Surrogate-model predictions

Task: estimate the ML-predicted HSE result for an interstitial vanadium atom complexed with a substitutional germanium impurity at the zinc site in wurtzite OZn.
Answer: binding energy (energy cost of separating the pair) for neutral defects 0.79 eV

Q: What does ML-estimated HSE06 give for Y on Hf's site next to interstitial O in monoclinic HfO2 [P21/c] (remark: shallow levels aren't counted)?
A: The transition level above valence band (+1/0) is 1.2 eV.

Q: What does ML-predicted HSE06 give for a complex of Hf in place of one Ga atom and Sc at a Ga site in monoclinic Ga2O3?
A: The fixed-charge binding energy for Hf_Ga(+1) + Sc_Ga(0) → Hf_Ga–Sc_Ga(+1) is 0.09 eV.

Task: estimate the ML-estimated r2SCAN result for Ba migration by the vacancy mechanism in In2O3 [Ia-3] (bixbyite, on In's site, paired with a vacancy of In, charge -4).
Answer: migration barrier 2.45 eV

Task: estimate the ML-HSE06 result for sodium substituting for aluminum paired with sulfur in place of one oxygen atom in θ-Al2O3 [C2/m].
Answer: binding energy evaluated at mid-gap 0.36 eV

Task: estimate the ML-predicted HSE06 result for calcium substituting for silicon paired with nitrogen substituting for oxygen in low quartz (SiO2).
Answer: neutral complex dissociation energy 2.66 eV

Q: What does estimated HSE06 give for Mo on the Zr sublattice and Se substituting for O side by side in monoclinic ZrO2 [P21/c]?
A: The stabilization energy of the pair in Mo_Zr(-1) + Se_O(-1) + e⁻ → Mo_Zr–Se_O(-3) is 0.74 eV.

Q: What does ML-estimated r2SCAN give for I_N bound to a nearest-neighbour N vacancy in the +1 charge state in AlN [P63mc] (wurtzite)?
A: The migration barrier is 5.16 eV.

Task: estimate the ML-r2SCAN result for C on the Se site paired with a Se vacancy [-2] in ZnSe (zinc-blende).
Answer: migration barrier 2.28 eV

Q: What does estimated HSE06 give for the Br_As-N_As complex in zinc-blende GaAs [F-43m]?
A: The E_B (neutral) is 0.3 eV.

Q: What does estimated HSE06 give for Te substituting for Si directly beside Li at an interstitial site in silicon (remark: shallow levels aren't counted)?
A: The energy of the +2/+1 transition below the conduction band bottom is 0.8 eV.

Q: What does ML-predicted HSE06 give for the Ni-on-Ga substitution immediately neighbouring Ca on the Ga sublattice in hexagonal GaN?
A: The Fermi-level-dependent binding energy at mid-gap is -0.37 eV.

Task: estimate the estimated HSE06 result for Hf on Si's site next to interstitial C in β-Si3N4.
Answer: binding energy of the pair in charge state 0 0.77 eV

Q: What does surrogate HSE06 give for Br on O's site next to Y on Zr's site in HfZrO4 [Pc] (an ordered alloy)?
A: The binding energy of the complex formed via Br_O(+3) + Y_Zr(0) → Br_O–Y_Zr(+3) is 0.49 eV.

Task: estimate the estimated HSE06 result for the Ga_Si substitutional defect and interstitial Fe on neighbouring sites in SiGe, ordered as zinc blende (the real alloy is random).
Answer: fixed-charge binding energy (q = +1) 0.44 eV

Q: What does surrogate r2SCAN give for O_Co with a neighbouring V_Co in Co (hcp)?
A: The migration enthalpy is 0.79 eV.

Q: What does ML-HSE06 give for a C interstitial beside a Cl_O substitution in hafnon, HfSiO4 (remark: shallow levels aren't counted)?
A: The transition level above valence band (+3/+2) is 2.53 eV.

Task: estimate the ML-estimated HSE06 result for the nearest-neighbour pair of La on the W sublattice and one B atom in place of a host W atom in bulk 2H-WS2.
Answer: complex binding energy for total charge -2 0.97 eV

Q: What does estimated r2SCAN give for vacancy-mediated Br_Te (V_Te partner) [+3] in CdTe [F-43m] (zinc-blende)?
A: The migration barrier is 1.13 eV.

Task: estimate the ML-estimated HSE06 result for C on Sc's site next to S on O's site in cubic Sc2O3 (remark: shallow levels aren't counted).
Answer: thermodynamic charge transition level (-1/-3) from the valence band 4.75 eV

Task: estimate the estimated r2SCAN result for Sb_int(-1) in zircon, ZrSiO4.
Answer: kinetic barrier to long-range diffusion 0.52 eV

Task: estimate the ML-estimated HSE06 result for the Mg_Zn-Ga_i pair in InGaZnO4 [P2/m] (an ordered alloy) (remark: shallow levels aren't counted).
Answer: transition level for +3/+1 relative to the VBM 2.6 eV

Q: What does surrogate HSE06 give for Zr on the Mg site next to an extra, interstitial Fe atom in rock-salt MgO (remark: shallow levels aren't counted)?
A: The transition level above valence band (+4/+3) is 1.91 eV.

Q: What does surrogate HSE06 give for the As-on-Si substitution next to substitutional Ag on the Si site in orthorhombic Si2N2O?
A: The Fermi-level-dependent binding energy at the valence band's top is 0.14 eV.